Surrogate-model predictions

[ML-estimated HSE06] cubic BAs (space group F-43m), Si_B substitutional defect next to Cl on the As sublattice: association energy for Cl_As(0) + Si_B(+1) + e⁻ → Cl_As–Si_B(0) = 0.92 eV
[surrogate HSE06] baddeleyite-type HfO2, substitutional Sr on the Hf site immediately neighbouring Be occupying one Hf site: charge-conserving binding energy for Be_Hf(0) + Sr_Hf(-1) → Be_Hf–Sr_Hf(-1) = 2.15 eV
[ML-HSE06] rutile SnO2 (space group P42/mnm), extra, interstitial carbon atom next to interstitial hydrogen: energy lowering upon pairing, C_i(0) + H_i(+1) → C_i–H_i(+1) = 1.07 eV
[ML-r2SCAN] ZnS, Pt_i^0, zinc-blende: energy barrier for diffusion (excluding formation) = 0.78 eV
[ML-estimated HSE06] zinc-blende GaAs (space group F-43m), nearest-neighbor pair of Al in place of one Ga atom and Al substituting for Ga: neutral complex dissociation energy = -0.04 eV
[surrogate HSE06] zinc-blende AlAs, first-neighbour pair formed by a single Ti atom replacing Al and the Co_i defect: binding energy (positive if they attract) (Fermi level at mid-gap) = 0.25 eV
[ML-HSE06] α-Al2O3, Sn on Al's site next to Y on Al's site: binding energy (positive if they attract) (Fermi level at the conduction band's bottom) = 0.38 eV
[ML-estimated HSE06] tetragonal SrTiO3, first-neighbour pair formed by Re at a site normally held by Sr and Zn occupying one Ti site (remark: shallow levels aren't counted): transition level above valence band (+2/+1) = 1.4 eV